| Compound | Functional | Interface energy [J/m²] |
|---|---|---|
| V3Sn–ZnO (0001) interface | ML-r²SCAN | -1.23 |
| VAu2–4H-SiC (0001) interface | ML-r²SCAN | 1.28 |
| Sc5Sn3–ZnO (10-10) interface | ML-r²SCAN | -4.11 |
| LaCu2–6H-SiC (0001) interface | ML-r²SCAN | 1.25 |
| NiSi2–ZnO (000-1) interface | ML-r²SCAN | -1.37 |
| YIn3–α-Ga2O3 (0001) interface | ML-r²SCAN | -2.46 |
| YPt2–diamond (001) interface | ML-r²SCAN | 4.24 |
| Sc5Si3–Si (111) interface, with segregated Ga | ML-r²SCAN | 0.55 |
| Ta2Se on Ga2AsP(001) | ML-r²SCAN | 0.30 |
| NbRh–CdSe (000-1) interface | ML-r²SCAN | 0.50 |
| Zr2Cu–AlGaAs2 (001) interface | ML-r²SCAN | -0.59 |
| Y3Si5–AlN (000-1) interface | ML-r²SCAN | 1.40 |
| PdGa5–c-BN (001) interface | ML-r²SCAN | 4.17 |
| Sr–GaN (0001) interface | ML-r²SCAN | 0.61 |
| RhIn–BeTe (110) interface | ML-r²SCAN | 0.83 |
| NbB on ZnTe(001) | ML-r²SCAN | 1.70 |